Rough figures, taken from calculations and perturbed at random.

The entry for V_Hf-mediated Sr_Hf diffusion in polar orthorhombic hafnium dioxide (q=-6) records the approximate r²SCAN top of the highest hop in which the guest moves as about 2.71 eV.
The approximate r²SCAN top of the highest hop in which the guest moves for V_Te-mediated As_Te diffusion in zincblende zinc telluride (q=-1) is 2.72 eV.
With the approximate r²SCAN functional, the top of the highest hop in which the guest moves for V_Y-mediated Ca_Y diffusion in rhombohedral yttrium oxyfluoride (q=-4) (remark: The guest and the vacancy have formal charges of one sign, so they may repel, and be kept together only by the definition) works out to 2.55 eV.
This section concerns V_Pt-mediated Ti_Pt diffusion in fcc platinum (remark: The lowest form has the vacancy as far from the guest as the definition allows, so they may repel, and be kept together only by the definition), whose top of the highest hop in which the guest moves in approximate r²SCAN is 1.80 eV.
The predicted top of the highest hop in which the guest moves for V_Mg-mediated Cu_Mg diffusion in rocksalt magnesia (q=-2, unpaired electrons: 1) (remark: The lowest form has the vacancy as far from the guest as the definition allows, so they may repel, and be kept together only by the definition), using approximate HSE06, is 0.44 eV.
The approximate r²SCAN result for the top of the highest hop in which the guest moves of Nb migration by the vacancy mechanism in ZrO2 (P21/c, monoclinic, on Zr's site, paired with a vacancy of Zr, charge -3) is about 3.35 eV.
[approximate r²SCAN] The top of the highest hop in which the guest moves for V_Au-mediated In_Au diffusion in fcc gold is 0.45 eV.
Question: For V_Ni-mediated Al_Ni diffusion in fcc nickel, what is the top of the highest hop in which the guest moves in approximate r²SCAN? Answer: about 1.04 eV.
[approximate r²SCAN] The top of the highest hop in which the guest moves for V_Zn-mediated Li_Zn diffusion in wurtzite zinc(II) oxide (q=-3) (remark: The guest and the vacancy have formal charges of one sign, so they may repel, and be kept together only by the definition) is about 0.6 eV.
Approximate r²SCAN top of the highest hop in which the guest moves for V_Ru-mediated Zr_Ru diffusion in hcp ruthenium metal: 1.00 eV.
Method: approximate HSE06; property: top of the highest hop in which the guest moves; structure: V_O-mediated C_O diffusion in rhombohedral lithium tantalate (q=0) (remark: The lowest form's or the saddle's largest moves, in the smaller cell and then in HSE06, add up to over 0.8 Å, so HSE06's value is less sure); value: about 1.99 eV.
The entry for V_Ga-mediated Be_Ga diffusion in zincblende gallium(III) phosphide (q=-4) (remark: The guest and the vacancy have formal charges of one sign, so they may repel, and be kept together only by the definition) records the approximate r²SCAN top of the highest hop in which the guest moves as 2.66 eV.
Note that the approximate r²SCAN top of the highest hop in which the guest moves for V_C-mediated As_C diffusion in diamond-cubic carbon (q=-1) (remark: r2SCAN's barrier changed by -0.77 eV from the smaller supercell to the larger, so it may not be converged in the cell's size) is 8.74 eV.
For S migration by the vacancy mechanism in Ga2O3 (C2/m, β-phase, on O's site, paired with a vacancy of O, charge 0), the top of the highest hop in which the guest moves expected from approximate r²SCAN is 3.41 eV.
For the top of the highest hop in which the guest moves for Sn migration by the vacancy mechanism in SiC (F-43m, 3C, on Si's site, paired with a vacancy of Si, charge -1, unpaired electrons: 1) (remark: The final single points moved r2SCAN's barrier by -0.13 eV, so it depends on the k-points, or on which electronic state a run finds; At the lowest form or the saddle a carrier is only weakly bound, and spreads over much of the supercell), the approximate HSE06 value is 3.77 eV.
Evaluating the top of the highest hop in which the guest moves for V_O-mediated C_O diffusion in α-quartz silicon dioxide (q=-2) (remark: The r2SCAN search in the smaller supercell gave a path whose top lies 0.4 eV above this path's highest saddle in that same cell; In r2SCAN a form with the empty site further from the guest, or the host further rearranged, lies up to 0.8 eV below the lowest compact form; The r2SCAN search in 72 sites also met a path whose top is at only about 4.2 eV; The lowest form's or the saddle's largest moves, in the smaller cell and then in HSE06, add up to over 0.8 Å, so HSE06's value is less sure) with approximate HSE06 gives 4.8 eV.
Our approximate HSE06 estimate of the top of the highest hop in which the guest moves for V_Hf-mediated Ta_Hf diffusion in monoclinic hafnium dioxide (q=-3) is 3.73 eV.
